Machine-learning estimates, not calculations

Within ML-estimated r2SCAN+rVV10, ZrN (100) on a Cs₂SnCl₆ (100) substrate (remark: this method failed a lab check: work of separation) is found to have a work of separation of 0.4 J/m². Ir₃Ge₇ (110) on an In (101) substrate was studied in ML-estimated r2SCAN+rVV10, where its work of separation equals 1.7 J/m². Sc₅Ge₃ (0001) on a PtSn₂ (111) substrate was studied in ML-estimated r2SCAN+rVV10, where its work of separation equals 2.4 J/m². CuAl₂ (101) on a CaGeN₂ (110) substrate was studied in ML-estimated r2SCAN+rVV10 (remark: this method failed a lab check: work of separation), where its work of separation equals 1.6 J/m². Within ML-estimated r2SCAN+rVV10, AlGaN₂ (010) [wurtzite (10-10)] on a BaAgSb (101̄2) substrate is found to have a work of separation of 1.4 J/m². Y₂BiO₂ (001) on a PrPt₂ (111) substrate was studied in ML-estimated r2SCAN+rVV10, where its work of separation equals 2.5 J/m². Within ML-estimated r2SCAN+rVV10, HoTl (110) on a LuRh₂ (111) substrate is found to have a work of separation of 3.4 J/m². a Mg (0001) coating on MgGa₂O₄ (001) (spinel type) was studied in ML-estimated r2SCAN+rVV10 (remark: this method failed a lab check: a work of adhesion's change between two substrates), where its work of separation equals 0.7 J/m². Li (110) on a BaCu₂O₂ (100) substrate was studied in ML-estimated r2SCAN+rVV10 (remark: this method failed a lab check: work of separation), where its work of separation equals 1.4 J/m². HoMg (110) on a Sc₂O₂S (0001) substrate was studied in ML-estimated r2SCAN+rVV10 (remark: this method failed a lab check: work of separation), where its work of separation equals 1.4 J/m². Within ML-estimated r2SCAN+rVV10, Ti (0001) on a hexagonal ZnS (101̄0) [4H polytype] substrate (remark: this method failed a lab check: work of separation) is found to have a work of separation of 2.4 J/m². Within ML-estimated r2SCAN+rVV10, Ni₅Ge₃ (110) on a TlI (001) substrate (remark: this method failed a lab check: work of separation) is found to have a work of separation of 0.9 J/m². Within ML-estimated r2SCAN+rVV10, Li₂Se (110) on an InOF (101) substrate is found to have a work of separation of 1.3 J/m². Within ML-estimated r2SCAN+rVV10, Ba₃In₂O₆ (001) on a KI (110) substrate is found to have a work of separation of 0.3 J/m². Within ML-estimated r2SCAN+rVV10, ZnAl₂Se₄ (001) on a NaCl (100) substrate is found to have a work of separation of 0.5 J/m². Co₂B (101) on an YbIn (110) substrate was studied in ML-estimated r2SCAN+rVV10, where its work of separation equals 2.7 J/m².